Estimated by a model fitted to DFT

With ML-estimated r2SCAN, we obtain for As interstitial migration in HfO<sub>2</sub> (Pca2<sub>1</sub>) (polar orthorhombic, +3 charge state) a migration barrier of 2.16 eV.